Surrogate-model predictions

Formula	Functional	Remark	Result
Ag₂SeO₄(001) (Fddd) on PbSe(100) (Fm-3m)	ML-predicted r2SCAN+rVV10	-	interface separation energy 0.7 J m⁻²
Cr(110) on YTaO₄(010) (M′-fergusonite structure)	ML-predicted r2SCAN+rVV10	this method failed a lab check: a work of adhesion's change between two substrates	work of interfacial separation per unit area 1.5 J m⁻²